Formula; Symmetry; Functional; Result
Mg2MnNbO6; P1; ML-r2SCAN+U shifted to the HSE06 gap; RI at 589 nm 2.20
barium chromium indium silicide (Ba₂Cr₆InSi); R3̄m; ML-DFT-r2SCAN; imaginary dielectric function ε2 (interband only) at 1.25 eV 19.9